Surrogate-model predictions

{"compound": "4H-SiC", "space_group": "P63mc", "system": "B in place of one Si atom next to a Cr atom occupying a Si site", "method": "surrogate HSE06", "remark": "shallow levels aren't counted", "transition level below conduction band (+1/0) [eV]": 2.77}
{"compound": "bixbyite Sc2O3", "system": "F_O-S_O pair", "method": "ML-predicted HSE06", "remark": "shallow levels aren't counted", "+3/+1 level below the conduction band minimum [eV]": 3.97}